Surrogate-model predictions:

We ran ML-r²SCAN on Ni2GeSi (space group Pmc21) and found that its resistivity at 300 K is 9.6 μΩ cm.
We ran ML-r²SCAN on intermetallic Cr7Re6 (space group R-3m, rhombohedral) and found that its resistivity at 300 K is 102 μΩ cm.
We ran ML-r²SCAN on intermetallic LiCoIn2 (space group Fm-3m, cubic) and found that its resistivity at 300 K is 15.5 μΩ cm.
When Nb3Co2SbPd9 (space group P4/mmm, tetragonal) is calculated with ML-r²SCAN, the resistivity at 300 K is 39.0 μΩ cm.
When Sr2N (strontium nitride) (space group R-3m, rhombohedral) is calculated with ML-r²SCAN, the resistivity at 300 K is 12.3 μΩ cm.
We ran ML-r²SCAN on Ga2TaO3 (gallium tantalum oxide) (space group P2_1/c, monoclinic) and found that its resistivity at 300 K is 30.5 μΩ cm.
We ran ML-r²SCAN on Mn2Co9Rh3N5 (manganese cobalt rhodium nitride) (space group P4_2mc, tetragonal) and found that its resistivity at 300 K is 58 μΩ cm.
We ran ML-GGA-PBEsol on CaCo2Ge2 (calcium cobalt germanide) (space group C2/m, monoclinic) and found that its resistivity at 300 K is 29.3 μΩ cm.